Compound; Space group; System; Theory; Remark; Result
In0.6875Al0.3125As0.3125P0.6875/AlSb interface (substrate: Al0.75Ga0.25As(001)); -; -; ML-HSE06+SOC; this method failed a lab check; conduction band offset (AlSb relative to In0.6875Al0.3125As0.3125P0.6875) -0.1 eV
a-S39Sb44Se4Te13; -; -; ML-r2SCAN; a learned potential made the glass; static dielectric constant 30
P63/mmc Tm(10-11) on I-42m Cu2ZnGeSe4(001); -; -; ML-r²SCAN+rVV10 with HSE06 band edges; "this method failed a lab check; 4f levels left out"; n-type barrier height 0.4 eV
H19C23N7O4; I4/m; -; ML-r²SCAN+rVV10; -; effective mass of electrons 9 m_e
Ir6Ni5B2; P-62m, hexagonal; neutral boron vacancy, μ_B at the B-rich limit; ML-r2SCAN; -; energy of formation 1.3 eV
Ca-terminated CaTiO3(010) covered by Li(110); -; -; ML-r²SCAN+rVV10; this method failed a lab check; work of separation W_sep 1.1 J m-2
Ca3Ti2VN6; P-3m1; -; ML-r2SCAN; -; ΔHf -1.5 eV per atom
Ta2MgC; P6_3/mmc, hexagonal; neutral tantalum vacancy, μ_Ta at the Ta-rich limit; ML-r2SCAN; -; energy of formation 3.9 eV
Ba2RhGa7(111) surface; P-4m2, tetragonal; -; ML-RPBE; -; hydrogen adsorption energy calculated with the RPBE functional -0.2 eV
samarium mononitride; P6_3mc, hexagonal; -; ML-r2SCAN; -; ΔHf -1.6 eV per atom
Mn2Sc2O7; Fd-3m, cubic; oxygen diffusion via vacancies, ion charge: -2, path: the easiest; ML-r²SCAN+U on a learned potential's paths; -; activation barrier for hopping 0.8 eV
a-Ge28Se29Te43; -; -; ML-r2SCAN; a learned potential made the glass; static dielectric constant 17